Estimates for ideal, clean interfaces

formula & theory & remark & work of separation [J/m²] \\
\hline
rhombohedral LaCuO2 (01-12) covered by face-centered cubic Ni (100) & estimated r2SCAN+rVV10 & this method failed a lab check: work of separation & 1.61 \\
D0a Cu3Al (021) covered by cubic BaNbO3 (100) & estimated r2SCAN+rVV10 & - & 1.81 \\
Pt (111) in contact with diamond-structured C (110) & estimated r2SCAN+rVV10 & this method failed its lab check & 4.18 \\
orthorhombic La3TaO7 (001) covered by CsCl-type YAg (100) & estimated r2SCAN+rVV10 & this method failed a lab check: work of separation & 2.08 \\
tetragonal TeO2 (101) covered by cubic PbTe (100) & estimated r2SCAN+rVV10 & - & 0.48 \\
rhombohedral NaHF2 (11-20) covered by α-GaF3 (01-12) & estimated r2SCAN+rVV10 & - & 1.21 \\
tetragonal ScVO4 (101) covered by palmierite-type Ba3V2O8 (01-15) & estimated r2SCAN+rVV10 & - & 1.28 \\
tetragonal SnO2 (101) covered by cubic Fe (110) & estimated r2SCAN+rVV10 & this method failed a lab check: work of separation & 2.92 \\
hexagonal LaZn5 (0001) covered by hexagonal LaCu2 (0001) & estimated r2SCAN+rVV10 & - & 2.82 \\
P4/nmm TaMoN(001) on P63/mmc Hf(10-10) & estimated r2SCAN+rVV10 & - & 3.28 \\
tetragonal Pd4Se (110) covered by hexagonal AuSn (0001) & estimated r2SCAN+rVV10 & - & 2.87 \\
cubic GaP (110) covered by cubic pyrochlore Ca2Nb2O7 (110) & estimated r2SCAN+rVV10 & - & 0.76 \\
trigonal SiO2 (10-10) covered by hexagonal Ho (10-10) & estimated r2SCAN+rVV10 & this method failed a lab check: work of separation & 3.62 \\
body-centered cubic V (111) covered by hexagonal TaS2 (0001) & estimated r2SCAN+rVV10 & - & 3.27 \\
P63/mmc MnTe(0001) on Immm K2PtS2(011) & estimated r2SCAN+rVV10 & - & 0.32 \\
half-Heusler YPtSb (110) covered by cubic Fe (100) & estimated r2SCAN+rVV10 & this method failed a lab check: work of separation & 2.4 \\
trigonal La2O2Se (0001) covered by tetragonal LaOF (101) & estimated r2SCAN+rVV10 & - & 1.77 \\
cubic ZnGa2O4 (100) covered by tetragonal BaZrN2 (001) & estimated r2SCAN+rVV10 & - & 1.91 \\
P42/mnm V8N(100) on P63/mmc TaS2(0001) & estimated r2SCAN+rVV10 & - & 3.23 \\
tetragonal GeO2 (100) covered by tetragonal YSi2 (103) & estimated r2SCAN+rVV10 & this method failed a lab check: work of separation & 0.94 \\
cubic HfW2 (100) covered by orthorhombic Y3Ge5 (001) & estimated r2SCAN+rVV10 & - & 3.72 \\
hexagonal BaAgP (10-10) covered by β-BiF3 (010) & estimated r2SCAN+rVV10 & - & 0.81 \\
P6/mmm TiB2(10-12) on Pm-3m CsPbBr3(100) & estimated r2SCAN+rVV10 & this method failed a lab check: work of separation & 1.78 \\
rhombohedral TlBiTe2 (10-14) covered by hexagonal MgB2 (10-11) & estimated r2SCAN+rVV10 & this method failed a lab check: work of separation & 1.2 \\
orthorhombic TiGe2 (111) covered by tetragonal NbAs (001) & estimated r2SCAN+rVV10 & - & 3.42 \\
P63/mmc Hf(0001) on Pmmn Cu3Sn(001) & estimated r2SCAN+rVV10 & - & 3.34 \\
trigonal ZrS2 (0001) covered by hexagonal TaB2 (10-12) & estimated r2SCAN+rVV10 & this method failed a lab check: work of separation & 1.32 \\
Fm-3m Pt(111) on Fm-3m LaH2(111) & estimated r2SCAN+rVV10 & - & 3.66 \\
face-centered cubic Rh (100) covered by fcc Cu (110) & estimated r2SCAN+rVV10 & - & 3.9 \\
P41212 TeO2(100) on R-3c ZnCO3(10-14) & estimated r2SCAN+rVV10 & - & 0.51 \\
hexagonal PdTe (10-11) covered by monoclinic Ni3Sn4 (100) & estimated r2SCAN+rVV10 & - & 1.8 \\
orthorhombic NbB (111) covered by tetragonal Pd4S (110) & estimated r2SCAN+rVV10 & - & 4.72 \\